Approximate values: calculated results with some random noise added.

As for As on Si's site in alpha-quartz SiO2 (P3221), the metastable ε(0/1+) − E_v with approximate HSE06 hybrid DFT comes out at 4.66 eV.
For C on N's site next to a vacancy of N in BN (F-43m) (remark: C_N–v_N can rearrange into a lower defect), the approximate PBE0 ε(2-/1-) − E_v is 5.80 eV.
Applied to a magnesium dopant on a gallium site adjacent to a tin dopant on a gallium site in β-Ga2O3, approximate HSE06 hybrid DFT gives the pair binding energy for E_F at the CBM (isolated defects minus complex) as 0.62 eV.
Evaluating the impurity energy difference (In0.5Ga0.5As bulk minus InP bulk) for As- or P-site Te at the In0.5Ga0.5As-on-InP(001) interface (1.43×10¹⁴/cm²) with approximate HSE06 hybrid DFT gives about -0.09 eV.
The approximate HSE06 hybrid DFT ε(0/1+) − E_v for a nitrogen dopant on an oxygen site adjacent to a strontium dopant on a hafnium site in HfZrO4 (Pc, no. 7, chemically ordered alloy) is about 2.10 eV.
As for the niobium disulfide/single-layer antimony telluride junction, the unrelaxed work of adhesion with approximate r2SCAN+rVV10 comes out at about 0.62 J m⁻².
Entry for H_i at the Al0.25Ga0.75As/GaAs(001) heterointerface (1.56×10¹⁴/cm²): approximate HSE06 hybrid DFT E(solute at interface) − E(solute in bulk GaAs) = -0.05 eV.
Turning to V_{O}-mediated Cl_{O} diffusion in θ-Al2O3 (C2/m, no. 12, q = +3), the approximate r2SCAN meta-GGA upper-bound migration barrier for 3D percolation amounts to 3.82 eV.
The ΔE_v (CdSe relative to GdAlO3) obtained with approximate r2SCAN+rVV10 with HSE06 band edges for cadmium selenide (110) (F-43m) on top of gadolinium aluminate (001) (Pnma) (remark: 4f levels left out) is 2.4 eV.
If approximate r2SCAN meta-GGA is used for a germanium substitutional adjacent to a sulfur substitutional in diamond (C), the resulting ε(0/1+) − E_v is about 2.57 eV.
Property: ΔE_c (BaSiF6 relative to RbErO2); system: barium hexafluorosilicate (11-20) (R-3m) on top of RbErO2(0001) (R-3m) (remark: 4f levels left out); approximate r2SCAN+rVV10 with HSE06 band edges value: -3.34 eV.
For wide sample 6 of the Si/amorphous Ti0.50Si0.50 junction with Si replaced by Ga at site 10 of the film (coordination shell of 5 Ti and 3 Si), approximate HSE06 with spin–orbit coupling gives the energy change on segregation from the bulk as about -1.2 eV.
When N on O's site next to Na on Sn's site in alpha-SnO (P4/nmm) is treated with approximate r2SCAN meta-GGA, the lowest energy found at a separation of 4.41 Å relative to the nearest-neighbor pair (charge state -2) is about -0.46 eV.
If approximate HSE06 hybrid DFT is used for a nitrogen dopant on an oxygen site adjacent to an yttrium dopant on a hafnium site in hafnon (HfSiO4), the resulting ε(1-/0) − E_v is about 2.1 eV.
[approximate r2SCAN meta-GGA] The metastable ε(1-/0) − E_v for O on N's site next to O on N's site in β-Si3N4 (P63/m) is 3.35 eV.
If approximate r2SCAN+rVV10 with HSE06 band edges is used for a bilayer with MoSSe on top of Mo0.75W0.25Te2, the resulting ΔE_c (MoSSe relative to Mo0.75W0.25Te2) is about 0.3 eV.
If approximate HSE06 hybrid DFT is used for interstitial carbon adjacent to interstitial hydrogen in Si, the resulting pair binding energy for neutral pair from neutral constituents (isolated defects minus complex) is about 2.2 eV.
Using approximate r2SCAN (VASP, relaxed), we find that the energy change on segregation from the bulk for B at void site 1 (no neighbors) in the film of an a-Ti0.33Si0.67/Si contact (sample 2) is about -1.0 eV.
